Estimated by a model fitted to DFT

Crystal, Theory, Remark, Work of separation [J m-2]
SiO2(101) [P41212] on a GaAsO4(0001) substrate, ML-estimated r2SCAN+rVV10, -, 2.58
Zr3Ge(100) on a cubic ZnS(110) substrate, ML-estimated r2SCAN+rVV10, this method failed a lab check: work of separation, 2.25
InBi(001) on a CoB(001) substrate, ML-estimated r2SCAN+rVV10, -, 2.18
BaPd(111) on a GeAsSe(001) substrate, ML-estimated r2SCAN+rVV10, this method failed a lab check: work of separation, 0.91
Y2C(0001) on a PbF4(001) substrate, ML-estimated r2SCAN+rVV10, this method failed a lab check: work of separation, 9.39
Cu2SnTe3(101) on a PdCoO2(0001) substrate, ML-estimated r2SCAN+rVV10, -, 2.7
Ni3Sn4(001) on a MnBi(10-10) substrate, ML-estimated r2SCAN+rVV10, -, 1.25
Cr2AlC(10-10) on a fcc Co(100) substrate, ML-estimated r2SCAN+rVV10, -, 2.87
YZn(110) on a TaRuSb(110) substrate, ML-estimated r2SCAN+rVV10, this method failed a lab check: work of separation, 2.95
Co2MnSi(211) on an In(101) substrate, ML-estimated r2SCAN+rVV10, -, 2.35
ScNi2(111) on a TiAl(110) substrate, ML-estimated r2SCAN+rVV10, -, 4.01
TaC(100) on a HgPo(100) substrate, ML-estimated r2SCAN+rVV10, -, 1.46
Ti3AlC2(0001) on a monoclinic BiVO4(010) substrate, ML-estimated r2SCAN+rVV10, this method failed a lab check: work of separation, 3.52
NdHg(100) on a Sr4As2O(001) substrate, ML-estimated r2SCAN+rVV10, this method failed a lab check: work of separation, 1.06
Ba3SnO(100) on a LiO(0001) substrate, ML-estimated r2SCAN+rVV10, this method failed a lab check: work of separation, 1.57
Ce(111) in contact with Mo2C(110), ML-estimated r2SCAN+rVV10, "this method has passed no lab check, and failed one on pairs that react", 3.99
Pd2B(110) on a RbTbS2(0001) substrate, ML-estimated r2SCAN+rVV10, this method failed a lab check: work of separation, 0.44
TiB2(0001) on a Ca3V2O8(201) substrate, ML-estimated r2SCAN+rVV10, this method failed a lab check: work of separation, 2.93
CuGaO2(01-12) on an InGaP2(100) [zincblende (110)] substrate, ML-estimated r2SCAN+rVV10, -, 0.55
Nb5Si3(100) on a hexagonal Co(10-11) substrate, ML-estimated r2SCAN+rVV10, -, 4.36
LaNi2(100) on a Pt3Ge2(101) substrate, ML-estimated r2SCAN+rVV10, -, 3.06
PdTe(10-10) on a LaSe(100) substrate, ML-estimated r2SCAN+rVV10, -, 1.45
BaMoO3(110) on a ZnSnP2(101) substrate, ML-estimated r2SCAN+rVV10, this method failed a lab check: work of separation, 1.1
Nb5Si3(110) on a Ti3Ge(110) substrate, ML-estimated r2SCAN+rVV10, -, 4.17
NdTe(100) on an YPtSb(110) substrate, ML-estimated r2SCAN+rVV10, this method failed a lab check: work of separation, 1.34
RbF(100) on a MgTi2O5(110) substrate, ML-estimated r2SCAN+rVV10, -, 0.6
R3c BiFeO3(11-20) on Fm-3m Li2Te(110), ML-estimated r2SCAN+rVV10, -, 1.02
Sr(0001) on a RuGa2(010) substrate, ML-estimated r2SCAN+rVV10, this method failed a lab check: work of separation, 2.23
Fm-3m LaMg3(111) on Fd-3m Si(100), ML-estimated r2SCAN+rVV10, this method failed a lab check: work of separation, 2.75
TmMg(110) on a TaC(100) substrate, ML-estimated r2SCAN+rVV10, -, 2.73
Sr2NI(0001) on a RbLuSe2(11-20) substrate, ML-estimated r2SCAN+rVV10, -, 0.29
R-3m Ba3V2O8(0001) on P4/nmm PbClF(001), ML-estimated r2SCAN+rVV10, -, 0.27